Y2BiGe (space group R-3m, rhombohedral) / ML-hybrid DFT (HSE06) / predicted band gap 0.00 eV
YCu5Sn (space group Pnma) / ML-hybrid DFT (HSE06) / predicted band gap 0.00 eV